Machine-learning estimates, not calculations

bcc K(111)/monoclinic TaTe$_{2}$(20$\bar{1}$) junction by surrogate r²SCAN+rVV10 -> work of separation 0.96 J/m²
hexagonal Ru$_{2}$B$_{3}$(10$\bar{1}$2)/cubic PbTiO$_{3}$(100) junction by surrogate r²SCAN+rVV10 (remark: this method failed a lab check: work of separation) -> work of separation 2.44 J/m²
hexagonal Hf$_{5}$Ge$_{3}$(10$\bar{1}$0)/cubic SrTl(110) junction by surrogate r²SCAN+rVV10 -> work of separation 2.2 J/m²
cubic ScS(100)/trigonal BaMg$_{2}$P$_{2}$(0001) junction by surrogate r²SCAN+rVV10 (remark: this method failed a lab check: work of separation) -> work of separation 0.83 J/m²
Fddd Sc2Te3(001) on R-3m KYS2(10-14) by surrogate r²SCAN+rVV10 -> work of separation 0.46 J/m²
tetragonal Hf$_{2}$Ge(101)/orthorhombic CaCl$_{2}$(100) junction by surrogate r²SCAN+rVV10 (remark: this method failed a lab check: work of separation) -> work of separation 0.65 J/m²
rutile RuO$_{2}$(101)/tetragonal Mo$_{2}$B(001) junction by surrogate r²SCAN+rVV10 -> work of separation 4.63 J/m²
C2/m ZnV2O6(10-1) on Fm-3m HoN(100) by surrogate r²SCAN+rVV10 -> work of separation 1.24 J/m²
hexagonal PtSn(10$\bar{1}$1)/orthorhombic ThSe$_{2}$(001) junction by surrogate r²SCAN+rVV10 (remark: this method failed a lab check: work of separation) -> work of separation 1.51 J/m²
hexagonal NbN(10$\bar{1}$2)/tetragonal MnAl(001) junction by surrogate r²SCAN+rVV10 -> work of separation 4.01 J/m²
hexagonal PtSb(10$\bar{1}$1)/fcc Pd(110) junction by surrogate r²SCAN+rVV10 -> work of separation 3.32 J/m²
rhombohedral CrBr$_{3}$(0001)/zinc-blende AlSb(110) junction by surrogate r²SCAN+rVV10 -> work of separation 0.22 J/m²